Properties predicted by machine learning for materials that may not exist.

With ML-r2SCAN, we obtain for the point defect V_Ir[0] in B3CoIr6 (P6_3mc) a total magnetic moment difference (cell with one vacancy minus perfect cell) of 0.008 μ_B.

Calculations on the point defect V_Sn[0] in Ag2Ce5Sn (I4/mcm) with ML-PBEsol yield a total magnetic moment difference (cell with one vacancy minus perfect cell) of 0.404 μ_B.